These calculated values have been blurred a little, so none is exact.

The approximate r²SCAN+rVV10 with HSE06 band edges value of the conduction band offset ΔEc (positive if lower in AlGa3N4) for a tetragonal KrF2(112)/monoclinic AlGa3N4(010) [wurtzite (11-20)] stack is about -0.31 eV.
Property: barrier height ΦBp; system: GdSi2/β-Ga2O3(001) (remark: this method failed its lab check; 4f levels left out); approximate r²SCAN with HSE06 band edges value: 4.45 eV.
Approximate HSE06 hybrid DFT puts the metastable (3+/2+) thermodynamic transition level below the conduction band edge for a nitrogen-on-oxygen substitution neighboring a magnesium-on-titanium substitution in anatase (titanium(IV) oxide) at about 1.6 eV.
This section concerns an oxygen vacancy defect neighboring a hafnium-on-gallium substitution in beta-gallium sesquioxide, whose Eb for Hf_{Ga}^+ + Vac_{O}^0 -> (Hf_{Ga}–Vac_{O})^+ (positive = bound) in approximate r2SCAN meta-GGA is -0.51 eV.
With the approximate r2SCAN meta-GGA functional, the lowest energy found at a separation of 4.37 Å relative to the nearest-neighbor pair (charge state -1) for a magnesium-on-aluminum substitution neighboring a boron-on-aluminum substitution in wurtzite aluminium nitride (P63mc) works out to 0.00 eV.
The approximate r²SCAN+rVV10 with HSE06 band edges value of the barrier height ΦBp for the orthorhombic TiSi(210)/hexagonal ZnO(10-10) interface (remark: this method failed a lab check: a barrier's change between two metals on one substrate) is about 2.48 eV.
The Eb for neutral defects (positive = bound) obtained with approximate HSE06 hybrid DFT for a magnesium-on-zinc substitution neighboring a lithium-on-zinc substitution in zincite (zinc monoxide) (remark: a level of Li_Zn(0) may be missing; Li_Zn probably holds its hole too weakly here) is -0.11 eV.
Within approximate r²SCAN (Ansatz, unrelaxed), the segregation energy relative to the bulk for B_Si at the a-Ti0.50Si0.50/Si contact (sample 13, plane 1, site 4, neighbours: 3 Ti, 3 Si) comes to -0.76 eV.
[approximate r²SCAN+rVV10 with HSE06 band edges] The barrier height ΦBp for the hexagonal Sr(0001)/tetragonal Bi2O2Se(103) interface (remark: this method failed a lab check: a barrier's change between two metals on one substrate) is about 1.79 eV.
When a lanthanum-on-zirconium substitution neighboring a hafnium-on-zirconium substitution in monoclinic zirconium(IV) oxide is treated with approximate r2SCAN meta-GGA, the Eb for Hf_{Zr}^0 + La_{Zr}^- -> (Hf_{Zr}–La_{Zr})^- (positive = bound) is 0.05 eV.
